Machine-learning estimates, not calculations

F-43m InAs(110) on F-43m CuCl(110) by ML-estimated r2SCAN+rVV10 => work of separation 0.43 J/m^2
F-43m BAs(110) on P21/c Pb2O3(10-1) by ML-estimated r2SCAN+rVV10 => work of separation 2.36 J/m^2
VB₂(10-12) (P6/mmm) covered by Fe₃Al(100) (Fm-3m) by ML-estimated r2SCAN+rVV10 => work of separation 5.21 J/m^2
ZrSe₃(001) (P2₁/m) covered by ScGe₂(010) (Cmcm) by ML-estimated r2SCAN+rVV10 (remark: this method failed a lab check: work of separation) => work of separation 1.85 J/m^2
ZrMo₂(111) (Fd-3m) covered by Mg(10-10) (P6₃/mmc) by ML-estimated r2SCAN+rVV10 => work of separation 3.26 J/m^2
Im-3m Fe(110) on Pm-3m YB6(110) by ML-estimated r2SCAN+rVV10 => work of separation 3.54 J/m^2
Na(110)/Si-terminated W5Si3-type W₅Si₃(110) by ML-estimated r2SCAN+rVV10 (remark: this method has passed no lab check, and failed one on pairs that react) => work of separation 1.29 J/m^2
P-3m1 PtS2(0001) on R-3m NaScO2(10-14) by ML-estimated r2SCAN+rVV10 => work of separation 0.44 J/m^2